Surrogate-model predictions

hexagonal Nb3Se4 (10-10)/trigonal nickel ditelluride (0001) interface by ML-estimated r2SCAN+rVV10 -> work of separation 1.11 J/m2
tetragonal titanium aluminide (101)/hexagonal vanadium diboride (10-11) interface by ML-estimated r2SCAN+rVV10 -> work of separation 3.9 J/m2
hexagonal zirconium (10-11)/hexagonal PtSn (10-11) interface by ML-estimated r2SCAN+rVV10 -> work of separation 3.78 J/m2
Pm-3m Cu3Au(111) on Fm-3m Co(110) by ML-estimated r2SCAN+rVV10 -> work of separation 3.17 J/m2
orthorhombic CaTi2O4 (010)/orthorhombic copper cadmium germanium sulfide (110) interface by ML-estimated r2SCAN+rVV10 (remark: this method failed a lab check: work of separation) -> work of separation 1.67 J/m2
cubic Ti3AlN (110)/cubic zinc gallate (100) interface by ML-estimated r2SCAN+rVV10 (remark: this method failed a lab check: work of separation) -> work of separation 4.22 J/m2
P63/mcm Sc5Si3(0001) on Pm-3m YbHg(111) by ML-estimated r2SCAN+rVV10 -> work of separation 2.1 J/m2
cubic sodium iodide (110)/trigonal barium antimonate (10-11) interface by ML-estimated r2SCAN+rVV10 -> work of separation 0.47 J/m2